Estimates for ideal, clean interfaces

[estimated r2SCAN+rVV10] NbRh₃(110)/AlP(110) junction (remark: this method failed a lab check: work of separation): work per unit area to separate the interface into two free surfaces = 3.59 J m⁻²
[estimated r2SCAN+rVV10] ScSb(100)/NbGe₂(101̄0) junction: work per unit area to separate the interface into two free surfaces = 1.54 J m⁻²
[estimated r2SCAN+rVV10] ZrNi₃(101̄1)/Co₂Si(100) junction: work per unit area to separate the interface into two free surfaces = 4.76 J m⁻²
[estimated r2SCAN+rVV10] Cr₃C₂(100)/rhombohedral MoS₂(0001) junction (remark: this method failed a lab check: work of separation): work per unit area to separate the interface into two free surfaces = 1.76 J m⁻²
[estimated r2SCAN+rVV10] Pnma CaTiO3(001) on R-3m SrCN2(01-12): work per unit area to separate the interface into two free surfaces = 1.21 J m⁻²
[estimated r2SCAN+rVV10] LiZnP(110)/tetragonal PbTiO₃(210) junction: work per unit area to separate the interface into two free surfaces = 1.13 J m⁻²
[estimated r2SCAN+rVV10] Cu₂MgSiS₄(010)/Sb₂Te₃(0001) junction: work per unit area to separate the interface into two free surfaces = 0.28 J m⁻²
[estimated r2SCAN+rVV10] Im-3m Ta(100) on P63/mmc Pt2Si3(0001): work per unit area to separate the interface into two free surfaces = 4.32 J m⁻²
[estimated r2SCAN+rVV10] KCl(110)/RuTe₂(110) junction: work per unit area to separate the interface into two free surfaces = 0.51 J m⁻²
[estimated r2SCAN+rVV10] CoAl(111)/YCuS₂(001) junction (remark: this method failed a lab check: work of separation): work per unit area to separate the interface into two free surfaces = 1.6 J m⁻²
[estimated r2SCAN+rVV10] Au(110)/As₂S₃(010) junction (remark: this method failed a lab check: work of separation): work per unit area to separate the interface into two free surfaces = 0.71 J m⁻²
[estimated r2SCAN+rVV10] ScNbO₄(110)/cubic CdSe(110) junction: work per unit area to separate the interface into two free surfaces = 0.46 J m⁻²